# Learned estimates of DFT results for known or invented materials (not simulated directly)

Q: What does ML-DFT (r2SCAN) give for crystalline Ru3Ti on amorphous HfO2 (remark: a learned potential made the glass; this method failed a lab check)?
A: The Φm,eff is 4.26 eV.

Task: estimate the ML-DFT (r2SCAN) result for Zr3Au in contact with a-SiO2 (remark: a learned potential made the glass; this method failed a lab check).
Answer: Φm,eff 3.78 eV

Q: What does ML-DFT (r2SCAN) give for MnTi in contact with a-SiO2 (remark: a learned potential made the glass; this method failed a lab check)?
A: The Φm,eff is 3.71 eV.

Q: What does ML-DFT (r2SCAN) give for Ir3W in contact with a-ZrO2 (remark: a learned potential made the glass; this method failed a lab check)?
A: The Φm,eff is 4.62 eV.

Q: What does ML-DFT (r2SCAN) give for crystalline Ni3Al in contact with a-Al2O3 (remark: a learned potential made the glass; this method failed a lab check)?
A: The Φm,eff is 4.62 eV.

Q: What does ML-DFT (r2SCAN) give for largely disordered TlFe on amorphous ZrO2 (remark: a learned potential made the glass; this method failed a lab check)?
A: The Φm,eff is 4.01 eV.

Q: What does ML-DFT (r2SCAN) give for Ir3Fe in contact with a-SiO2 (remark: a learned potential made the glass; this method failed a lab check)?
A: The Φm,eff is 4.82 eV.

Task: estimate the ML-DFT (r2SCAN) result for Cu3Au in contact with a-HfSiO4, with 7 O/nm² at the interface (remark: a learned potential made the glass; this method failed a lab check).
Answer: Φm,eff 5.94 eV

Task: estimate the ML-DFT (r2SCAN) result for CaTl in contact with a-SiO2 (remark: a learned potential made the glass; this method failed a lab check).
Answer: Φm,eff 3.11 eV

Task: estimate the ML-DFT (r2SCAN) result for Ba3Tc on amorphous HfO2 (remark: a learned potential made the glass; this method failed a lab check).
Answer: Φm,eff 3.24 eV

Q: What does ML-DFT (r2SCAN) give for crystalline CaTi in contact with a-ZrO2, with 4.5 O/nm² at the interface (remark: a learned potential made the glass; this method failed a lab check)?
A: The Φm,eff is 3.49 eV.

Q: What does ML-DFT (r2SCAN) give for Al3Cu in contact with a-Al2O3 (remark: a learned potential made the glass; this method failed a lab check)?
A: The Φm,eff is 3.62 eV.

Task: estimate the ML-DFT (r2SCAN) result for crystalline RhZr in contact with a-ZrO2 (remark: a learned potential made the glass; this method failed a lab check).
Answer: Φm,eff 3.68 eV

Task: estimate the ML-DFT (r2SCAN) result for crystalline TaZr on amorphous HfO2 (remark: a learned potential made the glass; this method failed a lab check).
Answer: Φm,eff 3.60 eV

Task: estimate the ML-DFT (r2SCAN) result for crystalline NbAlN2 in contact with a-ZrO2 (remark: a learned potential made the glass; this method failed a lab check).
Answer: Φm,eff 3.84 eV

Task: estimate the ML-DFT (r2SCAN) result for crystalline PtZn on amorphous ZrO2 (remark: a learned potential made the glass; this method failed a lab check).
Answer: Φm,eff 4.49 eV

Task: estimate the ML-DFT (r2SCAN) result for Mg3Ni in contact with a-HfO2 (remark: a learned potential made the glass; this method failed a lab check).
Answer: Φm,eff 3.28 eV

Q: What does ML-DFT (r2SCAN) give for RuTi in contact with a-Al2O3 (remark: a learned potential made the glass; this method failed a lab check)?
A: The Φm,eff is 3.92 eV.

Task: estimate the ML-DFT (r2SCAN) result for crystalline Hf3Nb in contact with a-Al2O3 (remark: a learned potential made the glass; this method failed a lab check).
Answer: Φm,eff 3.65 eV

Q: What does ML-DFT (r2SCAN) give for crystalline Mo3HfC4 in contact with a-Al2O3 (remark: a learned potential made the glass; this method failed a lab check)?
A: The Φm,eff is 4.08 eV.

Q: What does ML-DFT (r2SCAN) give for crystalline MoTa in contact with a-HfO2 (remark: a learned potential made the glass; this method failed a lab check)?
A: The Φm,eff is 3.89 eV.

Q: What does ML-DFT (r2SCAN) give for Au3Ti in contact with a-Al2O3 (remark: a learned potential made the glass; this method failed a lab check)?
A: The Φm,eff is 4.35 eV.

Q: What does ML-DFT (r2SCAN) give for crystalline NbPtN2 on amorphous HfO2 (remark: a learned potential made the glass; this method failed a lab check)?
A: The Φm,eff is 4.38 eV.

Task: estimate the ML-DFT (r2SCAN) result for Pt3Mg in contact with a-SiO2 (remark: a learned potential made the glass; this method failed a lab check).
Answer: Φm,eff 4.11 eV

Task: estimate the ML-DFT (r2SCAN) result for crystalline Mo3HfN4 in contact with a-Al2O3 (remark: a learned potential made the glass; this method failed a lab check).
Answer: Φm,eff 3.45 eV

Task: estimate the ML-DFT (r2SCAN) result for crystalline VWC2 in contact with a-HfO2 (remark: a learned potential made the glass; this method failed a lab check).
Answer: Φm,eff 4.39 eV

Task: estimate the ML-DFT (r2SCAN) result for Ru3Zr in contact with a-HfSiO4 (remark: a learned potential made the glass; this method failed a lab check).
Answer: Φm,eff 4.27 eV

Q: What does ML-DFT (r2SCAN) give for ZnSi in contact with a-HfO2 (remark: a learned potential made the glass; this method failed a lab check)?
A: The Φm,eff is 3.77 eV.

Task: estimate the ML-DFT (r2SCAN) result for crystalline WTa in contact with a-Al2O3 (remark: a learned potential made the glass; this method failed a lab check).
Answer: Φm,eff 4.17 eV

Task: estimate the ML-DFT (r2SCAN) result for RuSc on amorphous SiO2 (remark: a learned potential made the glass; this method failed a lab check).
Answer: Φm,eff 3.46 eV

Task: estimate the ML-DFT (r2SCAN) result for Zr3Ni in contact with a-HfSiO4 (remark: a learned potential made the glass; this method failed a lab check).
Answer: Φm,eff 3.90 eV

Q: What does ML-DFT (r2SCAN) give for AlNi in contact with a-Al2O3, with 7 O/nm² at the interface (remark: a learned potential made the glass; this method failed a lab check)?
A: The Φm,eff is 4.35 eV.